ML estimates for possibly hypothetical materials:

NbRh3/InGaP2 (001) contact / ML-r²SCAN with HSE06 band edges (remark: this method failed a lab check) / φ_Bn 0.79 eV